Approximate values: calculated results with some random noise added.

For the binding energy of the complex for (Sc_Hf–Sr_Hf)^1- formed from Sc_Hf^1- + Sr_Hf^0 (positive means attraction) of a Sc–Sr defect pair (Sc_Hf–Sr_Hf) in baddeleyite-type HfO2 (remark: the host may rearrange around Sc_Hf–Sr_Hf(-1); the host may rearrange around Sr_Hf(0)), approximate PBE0 yields about 0.51 eV.
Estimated binding energy of the complex for (C_O–Cu_i)^3- formed from C_O^2- + Cu_i^1- (positive means attraction) for a C–Cu defect pair (C_O–Cu_i) in alpha-quartz SiO2 (P3_221, no. 154) (remark: the host may rearrange around C_O–Cu_i(-3); C_O–Cu_i(-3) may not be converged; the host may rearrange around Cu_i(-1)) (approximate HSE06): about 0.0 eV.
The value we adopt for the approximate HSE06 binding energy of the complex for (Ca_Zr–Sc_Zr)^3- formed from Ca_Zr^2- + Sc_Zr^1- (positive means attraction) of a Ca–Sc defect pair (Ca_Zr–Sc_Zr) in monoclinic ZrO2 (P2_1/c, no. 14) is 0.17 eV.
The approximate HSE06 number for the binding energy of the complex for E_F = E_v + E_g/2 (positive means attraction) of a Zn–vacancy defect pair (Zn_Ga–Va_As) in CuAu-I ordered InGaAs2 (an ordered alloy) is 0.86 eV.
Checked the approximate HSE06 binding energy of the complex for (Ge_Al–Zr_Al)^2+ formed from Ge_Al^1+ + Zr_Al^1+ (positive means attraction) for Ge on Al's site next to Zr on Al's site in α-Al2O3 (R-3c) and got -0.60 eV.
For the binding energy of the complex for Fermi level at the host's own trapped hole's level (positive means attraction) of Nb on Hf's site next to Sr on Hf's site in monoclinic HfO2 (P21/c) (remark: the host may rearrange around Nb_Hf–Sr_Hf(+2); a lower state of Nb_Hf–Sr_Hf(+2) may be missing; the host may rearrange around Sr_Hf(+2)), approximate HSE06 yields about -0.36 eV.
For a system consisting of a La–H defect pair (La_Ca–H_i) in CaF2 (Fm-3m, no. 225) (remark: La_Ca–H_i(+2) is lower with its parts further apart), the approximate r²SCAN binding energy of the complex for (La_Ca–H_i)^2+ formed from La_Ca^1+ + H_i^1+ (positive means attraction) is -1.64 eV.
For a Hf–vacancy defect pair (Hf_Si–Va_Si) in beta-Si3N4 (remark: the host may rearrange around Hf_Si–v_Si(-1); Hf_Si–v_Si can rearrange into a lower defect; v_Si can rearrange into a lower defect), we find the approximate r²SCAN binding energy of the complex for (Hf_Si–Va_Si)^1- formed from Hf_Si^0 + Va_Si^1- (positive means attraction) to be 1.73 eV.
With the approximate r²SCAN functional, the binding energy of the complex for (Ti_Hf–Y_Hf)^2- formed from Ti_Hf^1- + Y_Hf^1- (positive means attraction) for a Ti–Y defect pair (Ti_Hf–Y_Hf) in HfO2 (Pca2_1, no. 29) works out to -0.3 eV.
For interstitial O next to interstitial O in alpha-quartz SiO2 (P3221) (remark: O_i–O_i(-3) is lower with its parts further apart; O_i–O_i(-3) may not be converged), the binding energy of the complex for (O_i–O_i)^3- formed from O_i^2- + O_i^1- (positive means attraction) at the approximate HSE06 level of theory is about -1.73 eV.
For the binding energy of the complex for (La_Hf–Va_O)^0 formed from La_Hf^1- + Va_O^1+ (positive means attraction) of La on Hf's site next to a vacancy of O in HfZrO4 (Pc, an ordered alloy), approximate r²SCAN yields about 1.10 eV.
At the approximate r²SCAN level, the binding energy of the complex for (Na_Zn–Li_i)^0 formed from Na_Zn^1- + Li_i^1+ (positive means attraction) for a Na–Li defect pair (Na_Zn–Li_i) in wurtzite ZnO (remark: a level of Na_Zn may be missing) is about 0.34 eV.
Result for Mg on Hf's site next to Sr on Hf's site in HfO2 (Pca21) (remark: the host may rearrange around Mg_Hf–Sr_Hf(-2)), approximate HSE06 level, binding energy of the complex for (Mg_Hf–Sr_Hf)^2- formed from Mg_Hf^2- + Sr_Hf^0 (positive means attraction): about 1.45 eV.
We consider a vacancy of O next to interstitial H in wurtzite BeO (P63mc) (remark: the atom fills the vacancy), for which the approximate HSE06 binding energy of the complex for E_F = E_v + E_g/2 (positive means attraction) is 3.79 eV.
